The numbers that follow are not calculations or measurements: all are machine-learned estimates of what the specified method would give. Some random noise has been added.

For a nearest-neighbor As_N–Scᵢ pair in h-boron nitride, the surrogate HSE06 hybrid DFT complex binding energy (neutral pair from neutral constituents, positive means attraction) is about 1.4 eV.
Question: For silicon at the fluorine position next to scandium at the calcium position in cubic CaF2, what is the binding energy of the complex (neutral pair from neutral constituents, > 0 is attractive) in surrogate HSE06 hybrid DFT? Answer: about 3.42 eV.
What does surrogate HSE06 hybrid DFT give for the complex binding energy for neutral pair from neutral constituents (> 0 is attractive) of the sodium–lithium complex (Na_i–Li_i) in cubic zinc telluride? about 0.9 eV.
Surrogate HSE06 hybrid DFT | interstitial F next to interstitial Na in wurtzite BeO (P63mc) | binding energy (positive if they attract) (between neutral defects) | 7.3 eV
For Ge on Si's site next to interstitial W in Si2N2O (Cmc21), the complex binding energy (neutral defects, isolated defects minus complex) expected from surrogate HSE06 hybrid DFT is about 0.89 eV.
What does surrogate HSE06 hybrid DFT give for the pairing energy (neutral defects, positive = bound) of Se incorporated on the P sublattice next to interstitial Nb in GaP? 0.4 eV.
Using surrogate HSE06 hybrid DFT, we find that the binding energy of the complex (neutral pair from neutral constituents, energy cost of separating the pair) for an arsenic substitutional on oxygen next to a nickel interstitial defect in Cu2O (Pn-3m, cubic) is 1.8 eV.
In this work, the binding energy (positive if they attract) (between neutral defects) for the O–Y complex (O<sub>i</sub>–Y<sub>C</sub>) in cubic diamond (carbon) at the surrogate HSE06 hybrid DFT level is about 2.99 eV.
Surrogate HSE06 hybrid DFT pair binding energy (neutral charge states, negative if unbound) for MoS2 monolayer with an empty S lattice site sitting right next to a single Pt adatom: 3.74 eV.
Applied to a complex of an extra Ru atom on the monolayer and substitutional Ni on the W site at nearest-neighbour separation in WS2 monolayer, surrogate HSE06 hybrid DFT gives the binding energy (drop in energy from two distant neutral defects to one neutral pair) as 4.0 eV.
